Q: What does ML-HSE06 give for Pb at the Tl position (Pb(Tl)) in Ag2AlSe4Tl [I-4, #82] (remark: further charges may be stable)?
A: The transition level above valence band (0/-1) is 1.05 eV.

Task: estimate the ML-HSE06 result for the (01-15) Bi2SrTe4 surface [R-3m, #166] (from the bulk band edges).
Answer: ionization energy 4.98 eV